Within ML-r²SCAN, crystalline Nb3HfC4 in contact with a-Al2O3 (remark: a learned potential made the glass; this method failed a lab check) is found to have a Φm,eff of 3.99 eV.